Properties predicted by machine learning (not calculations):

We ran an ML model of a dielectric-dependent hybrid with spin–orbit coupling on lanthanum indate/calcium stannate on NaNbO3(001) (remark: this method failed a lab check) and found that its Ev(LaInO3) - Ev(CaSnO3) is 1.2 eV.
We ran ML-r²SCAN on ZnNi3Ba2P4 (space group P-4m2) and found that its formation energy per atom is -0.8 eV per atom.